compound; space group; system; method; remark; result
Zr₂Co deposited on 3C-SiC(110); -; -; ML-r2SCAN with HSE06 band edges; this method failed a lab check; Schottky barrier to the conduction band 0.47 eV
Cd₂SnSiAs₄; I4̄; Si-site Mn (MnSi), optimal growth conditions for forming the defect; ML-r2SCAN+rVV10 with HSE06 band edges; further charges may be stable; midgap formation energy 1.00 eV
Y₈Ga₃AsSe₄; R3̄m; -; ML-r2SCAN+rVV10; -; predicted band gap Eg 0.00 eV
AlRu₃O₆; Cmc2₁; -; ML-r2SCANh; -; formation energy from the elements -1.52 eV atom⁻¹
CrB on GaAs(110); -; -; ML-r²SCAN; -; interface energy E_int 2.19 J/m2
HoZnPO; P2/c; -; ML-r²SCAN; 4f levels left out; predicted band gap Eg 1.54 eV
hafnium; I4/mmm; isolated Zn solute atom; ML-r²SCAN; -; enthalpy of dissolution of the solute from its elemental form 0.01 eV
PtAuBi₄; P2₁/c; -; ML-PBEsol with spin–orbit coupling; -; ρ(300 K) 35.9 uOhm cm
Hf₀.₇N₀.₃O₁.₈₅/Si interface; -; -; ML-r2SCAN with hybrid band edges; "a learned potential made the glass; this method failed a lab check"; conduction-edge offset (Hf₀.₇N₀.₃O₁.₈₅ minus Si) 1.05 eV
monolayer TiS3 on RhTe2; -; -; ML-r2SCAN+rVV10; -; Wad (unrelaxed) 0.33 J/m2
Fm-3m GeTe(100) on Pm-3m SrTiO3(100), fit 2; -; -; ML-r2SCAN+rVV10 with HSE06 band edges; -; valence band offset ΔEv (positive if lower in SrTiO₃) 3.04 eV
I4̄2d MgGeAs₂(110) on a Fm3̄m SrS(100) substrate, lattice match 2; -; -; ML-r2SCAN+rVV10; this method failed a lab check; ideal work of separation 0.42 J/m2
(311) TiCoRhSn surface; F4̄3m; -; ML-r²SCAN; -; specific surface energy 2.02 J/m2
(011) AlAmTeO₆ surface; Fmm2; -; ML-r²SCAN; -; specific surface energy 1.14 J/m2
LaScO₃(001) covered by Tl(0001); -; -; ML-r2SCAN+rVV10; this method failed a lab check; ideal work of separation 0.58 J/m2
F4̄3m NbFeSb(110) on a P2/c Lu₂WO₆(101) substrate, lattice match 2; -; -; ML-r2SCAN+rVV10; this method failed a lab check; ideal work of separation 1.66 J/m2